Surrogate-model predictions

ML-estimated HSE06 predicts that one Cu atom in an interstitial position with the Mn interstitial as its nearest neighbour in β-Ga2O3 has a binding energy (positive if they attract) (Cu_i(+1) + Mn_i(0) → Cu_i–Mn_i(+1)) of 0.39 eV.

estimated HSE06 predicts that Cl substituting for O adjacent to an extra F atom between lattice sites in α-Al2O3 has a Fermi-level-dependent binding energy at the valence band's top of 0.42 eV.

ML-predicted HSE06 predicts that a nearest-neighbor pair of Zn substituting for Si and Ti replacing a Si atom in hafnon, HfSiO4 has an association energy for Ti_Si(0) + Zn_Si(-1) → Ti_Si–Zn_Si(-1) of 0.24 eV.

ML-estimated HSE06 gives a nearest-neighbor pair of Zn substituting for Hf and Ti in place of one Hf atom in HfZrO4 (Pc) (an ordered alloy) a binding energy for all-neutral constituents of 0.4 eV.